# Surrogate-model predictions for known or invented materials

Compound, Method, Interfacial energy per unit area (γ_int) [J/m²]
interface between Nb4N5 and AlGaAs2(110), ML-DFT-r2SCAN, 1.57